Rough figures, taken from calculations and perturbed at random

* α-quartz SiO2, interstitial H paired with N at a site normally held by O at nearest-neighbour distance: approximate HSE06 (remark: N_O–H_i(-2) is lower with its parts further apart) transition level for 0/-2 relative to the VBM 7.33 eV
* zinc-blende CdTe, As on the Te site: approximate HSE06 (remark: the host may rearrange around As_Te(+1)) location of ε(+1/-1) above the valence band edge 0.4 eV
* 4H-SiC, F at a site normally held by C next to substitutional Be on the Si site: approximate HSE06 +1/-1 charge-state transition energy above the VBM 2.39 eV
* bulk 2H-MoS2, Cl_S-Se_S pair: approximate HSE06 (remark: Cl_S–Se_S(0) has its parts in two layers) ε(+1/0) − E_V 0.86 eV
* HfO2 [Pca21], Zr_Hf substitution next to a Hf vacancy: approximate HSE06 (remark: Zr_Hf–v_Hf(0) has rearranged away from the named sites; the host may rearrange around Zr_Hf–v_Hf(0); the host may rearrange around Zr_Hf–v_Hf(-1); Zr_Hf–v_Hf can rearrange into a lower defect) energy of the 0/-1 transition above the valence band top 1.59 eV
* theta-Al2O3 [C2/m], magnesium atom occupying an aluminum site paired with a V_Al vacancy: approximate HSE06 (remark: Mg_Al–v_Al can rearrange into a lower defect) position of the -1/-2 level above the VBM 1.34 eV
* wurtzite GaN, nearest-neighbor pair of a F_i interstitial and boron substituting for gallium: approximate HSE06 (remark: B_Ga–F_i can rearrange into a lower defect) ε(0/-1) referenced to the valence band edge 1.4 eV
* cubic BAs [F-43m], Be_B-V_B complex: approximate HSE06 -1/-2 level relative to the VBM 0.87 eV
* zinc-blende GaSb [F-43m], V_Ga-H_i complex: approximate HSE06 E(-1/-2) − E_VBM 0.17 eV
* Hf0.5Zr0.5O2 in hafnia's polar orthorhombic form, with Hf and Zr in alternate (001) planes, N_O-V_O pair: approximate HSE06 (remark: a level of N_O–v_O may be missing) ε(0/-1) − E_V 3.65 eV
* hexagonal La2O3 [P-3m1], nearest-neighbour pair of the Al_La substitutional defect and the Al_La substitutional defect: approximate HSE06 location of ε(+1/0) above the valence band edge 1.03 eV
* rutile SnO2, Zn_Sn-Zn_Sn pair: approximate HSE06 (remark: the host may rearrange around Zn_Sn–Zn_Sn(+2); the host may rearrange around Zn_Sn–Zn_Sn(0)) +2/0 thermodynamic level (from VBM) 0.2 eV
* litharge-type SnO, nearest-neighbour pair of substitutional K on the Sn site and the Ga-on-Sn substitution: approximate HSE06 ε(0/-2) above the valence band maximum 0.4 eV
* hafnon (HfSiO4), Y_Hf-Y_Hf complex: approximate HSE06 transition level above valence band (-1/-2) 0.5 eV
* monoclinic ZrO2 [P21/c], N occupying one O site with the Ca-on-Zr substitution as its nearest neighbour: approximate HSE06 (remark: the host may rearrange around Ca_Zr–N_O(0); Ca_Zr–N_O(-1) has rearranged away from the named sites; the host may rearrange around Ca_Zr–N_O(-1)) location of ε(0/-1) above the valence band edge 2.26 eV
* crystalline InGaZnO4, with Ga and Zn ordered in rows, vacancy left by a missing Ga atom in the first coordination shell of substitutional W on the In site: approximate HSE06 (remark: W_In–v_Ga(0) can rearrange into a lower defect; W_In–v_Ga can rearrange into a lower defect) ε(0/-1) − E_V 2.99 eV
* diamond, B_C-Ge_C pair: approximate HSE06 ε(0/-1) above the valence band maximum 1.53 eV
* zinc-blende GaP, vacancy on the Ga sublattice as a nearest neighbour of a vacant P site: approximate HSE06 transition level for +2/+1 relative to the VBM 0.1 eV
* wurtzite AlN [P63mc], aluminum vacancy beside a sulfur atom occupying a nitrogen site: approximate HSE06 (remark: S_N–v_Al can rearrange into a lower defect) (0/-1) level measured from the valence band maximum 1.88 eV
* wurtzite ZnO [P63mc], vacancy on the Zn sublattice directly beside a vacancy on the Zn sublattice: approximate HSE06 (remark: the host may rearrange around v_Zn–v_Zn(-1)) transition level for -1/-3 relative to the VBM 1.63 eV
* rhombohedral LaAlO3, La vacancy: approximate HSE06 ε(+1/0) above the valence band maximum 0.68 eV
* quartz-type GeO2, extra H atom between lattice sites next to Y on the Ge sublattice: approximate HSE06 (remark: the host may rearrange around Y_Ge–H_i(-2); at or just beyond a band edge in HSE06) ε(0/-2) referenced to the valence band edge 5.69 eV
* zircon, ZrSiO4, Al on Si's site next to interstitial H: approximate HSE06 transition level above valence band (+1/0) 0.41 eV
* cubic BN, Be_B-C_B pair: approximate HSE06 ε(0/-2) referenced to the valence band edge 5.82 eV
* diamond cubic Si, Sb_Si-Zn_Si pair: approximate HSE06 (remark: at or just beyond a band edge in HSE06) energy of the +1/0 transition above the valence band top -0.21 eV
* β-Si3N4 [P63/m], Al on Si's site next to Mg on Si's site: approximate HSE06 (remark: the host may rearrange around Al_Si–Mg_Si(+1)) location of ε(+1/0) above the valence band edge -0.03 eV
* bulk 2H-WSe2, Re_W-V_W pair: approximate HSE06 (remark: at or just beyond a band edge in HSE06) transition level above valence band (+1/0) -0.07 eV
* zinc-blende ZnS, Na on the Zn site next to interstitial H: approximate HSE06 0/-2 thermodynamic level (from VBM) 2.87 eV
* MgO [Fm-3m], B_Mg-Ga_Mg pair: approximate HSE06 thermodynamic +2/0 level above the valence band 4.73 eV
* β-Ga2O3, C_O-Ge_Ga complex: approximate HSE06 (remark: C_O–Ge_Ga(+5) may not be converged; the host may rearrange around C_O–Ge_Ga(+5)) transition level above valence band (+5/+1) 1.58 eV
* zinc-blende AlAs, Si_Al-V_Al complex: approximate HSE06 (remark: Si_Al–v_Al can rearrange into a lower defect) -1/-2 thermodynamic level (from VBM) 0.87 eV